# A fitted model's guesses for real and hypothetical materials

crystal; symmetry; method; remark; result
ScCrF5; C2/m, monoclinic; ML-r2SCAN+U, with HSE06's ε∞; -; static permittivity 6.4
Cs2TlSbBr6 (010) surface; P21/c, monoclinic; ML-r2SCAN+rVV10; -; ionization energy 5.7 eV
CsO(010)/Ge(110) heterojunction; -; ML-r2SCAN+rVV10 with HSE06 band edges; -; valence offset (film less substrate) -1.1 eV
Gd4PdO7; C2/m, monoclinic; ML-DFT-r2SCAN; -; static permittivity 20
Cs2S(100)/trigonal GeO2(10-10) heterojunction; -; ML-r2SCAN+rVV10 with HSE06 band edges; -; valence offset (film less substrate) 4.2 eV
two-layer HfRuS4; -; ML-r2SCAN+rVV10; this method failed a lab check; work of separation 0.33 J/m²
Td-WTe2/1L-SnS contact; -; ML-r2SCAN+rVV10; -; unrelaxed work of separation 0.3 J/m²
amorphous S51Au49 oxide; -; ML-DFT-r2SCAN; a learned potential made the glass; formation energy -1.6 eV/atom